A fitted model's guesses for materials that may not exist (not simulated directly)

* Na₂Te(110)/cubic CdSe(100) stack: ML-r2SCAN+rVV10 with HSE06 band edges valence band offset Ev(Na₂Te) − Ev(CdSe) -0.04 eV
* (0001) trigonal intermetallic MoIr₂Pt₆ surface [P3̄1m]: ML-DFT (r2SCAN) E_vac − EF 5.34 eV